Machine-learning estimates, not calculations

At the ML-estimated r2SCAN+rVV10 level, MoO₂(100) (P4₂/mnm) grown on Pb₂O₃(10-2) (P2₁/c) (remark: this method failed a lab check: work of separation) shows a work per unit area to separate the interface into two free surfaces of 0.4 J/m2.
At the ML-estimated r2SCAN+rVV10 level, In(001) (I4/mmm) grown on Pd₄S(100) (P-42₁c) shows a work per unit area to separate the interface into two free surfaces of 3 J/m2.
According to ML-estimated r2SCAN+rVV10, Ti(0001) on B-ended VB2(0001) (aluminium diboride structure) (remark: this method has passed no lab check, and failed one on pairs that react) has a reversible work per unit area to separate the interface into two free surfaces of 8.1 J/m2.
According to ML-estimated r2SCAN+rVV10, TaN-terminated ε-TaN-type TaN(0001) covered by W(110) (remark: this method has passed no lab check, and failed one on pairs that react) has a reversible work per unit area to separate the interface into two free surfaces of 4 J/m2.
At the ML-estimated r2SCAN+rVV10 level, Ni₃B(010) (Pnma) grown on BaH₂(001) (Pnma) (remark: this method failed a lab check: work of separation) shows a work per unit area to separate the interface into two free surfaces of 2 J/m2.
According to ML-estimated r2SCAN+rVV10, P-3m1 HfSe2(0001) on R-3 CaSnO3(10-14) has a work per unit area to separate the interface into two free surfaces of 0.4 J/m2.
According to ML-estimated r2SCAN+rVV10, Ta(111) (Im-3m) grown on Co₂MnGe(110) (Fm-3m) has a work per unit area to separate the interface into two free surfaces of 4.4 J/m2.
At the ML-estimated r2SCAN+rVV10 level, AlN(11−20) covered by Pb(111) (remark: this method failed its lab check) shows a reversible work per unit area to separate the interface into two free surfaces of 0.7 J/m2.
At the ML-estimated r2SCAN+rVV10 level, Ta₅B₆(010) (Cmmm) grown on V₃S(110) (I-42m) shows a work per unit area to separate the interface into two free surfaces of 4.8 J/m2.
At the ML-estimated r2SCAN+rVV10 level, Ti₃Ge(101) (I-4) grown on BiNbO₄(010) (Pnna) (remark: this method failed a lab check: work of separation) shows a work per unit area to separate the interface into two free surfaces of 2.9 J/m2.
At the ML-estimated r2SCAN+rVV10 level, NbRu(110) (P4/mmm) grown on TiAl₃(101) (I4/mmm) shows a work per unit area to separate the interface into two free surfaces of 4.1 J/m2.
According to ML-estimated r2SCAN+rVV10, LaMg₂(110) (Fd-3m) grown on Ti(10-11) (P6₃/mmc) has a work per unit area to separate the interface into two free surfaces of 2.5 J/m2.
At the ML-estimated r2SCAN+rVV10 level, MoO₂(100) (P4₂/mnm) grown on Pb₂O₃(100) (P2₁/c) (remark: this method failed a lab check: work of separation) shows a work per unit area to separate the interface into two free surfaces of 0.4 J/m2.
According to ML-estimated r2SCAN+rVV10, TaIr₃(100) (Pm-3m) grown on YOF(0001) (R-3m) (remark: this method failed a lab check: work of separation) has a work per unit area to separate the interface into two free surfaces of 0.7 J/m2.
At the ML-estimated r2SCAN+rVV10 level, InBi(102) (P4/nmm) grown on Cu₃Sn(100) (Pmmn) shows a work per unit area to separate the interface into two free surfaces of 1.1 J/m2.
At the ML-estimated r2SCAN+rVV10 level, TaIr₃(100) (Pm-3m) grown on ScB₂(11-20) (P6/mmm) shows a work per unit area to separate the interface into two free surfaces of 5.1 J/m2.
At the ML-estimated r2SCAN+rVV10 level, SrHg(110) (Pm-3m) grown on TaN(10-10) (P-6m2) shows a work per unit area to separate the interface into two free surfaces of 1.7 J/m2.
At the ML-estimated r2SCAN+rVV10 level, Ge₂ON₂(110) (Cmc2₁) grown on MgNb₂O₆(100) (Pbcn) shows a work per unit area to separate the interface into two free surfaces of 1.7 J/m2.
According to ML-estimated r2SCAN+rVV10, Fm-3m KBr(110) on R-3m KErTe2(10-14) has a work per unit area to separate the interface into two free surfaces of 0.4 J/m2.
At the ML-estimated r2SCAN+rVV10 level, Ba₂SnO₄(001) (I4/mmm) grown on CuAlO₂(01-12) (R-3m) shows a work per unit area to separate the interface into two free surfaces of 0.8 J/m2.
At the ML-estimated r2SCAN+rVV10 level, Pt₃Ge(101) (I4/mcm) grown on HfIr₃(110) (Pm-3m) shows a work per unit area to separate the interface into two free surfaces of 4.3 J/m2.
At the ML-estimated r2SCAN+rVV10 level, P4/nmm InBi(001) on I41/amd TbVO4(110) (remark: this method failed a lab check: work of separation) shows a work per unit area to separate the interface into two free surfaces of 0.4 J/m2.
At the ML-estimated r2SCAN+rVV10 level, W(110) (Im-3m) grown on LuIr₂(110) (Fd-3m) shows a work per unit area to separate the interface into two free surfaces of 5.1 J/m2.
At the ML-estimated r2SCAN+rVV10 level, MoS₂(0001) (R3m) grown on LaOF(101) (P4/nmm) shows a work per unit area to separate the interface into two free surfaces of 0.3 J/m2.